Values estimated by a neural network for real and hypothetical materials (not first-principles results):

Calculations on the (0001) surface of Ag6HfF12 in R-3 with ML-r2SCAN+rVV10 yield a work function of 6.5 eV.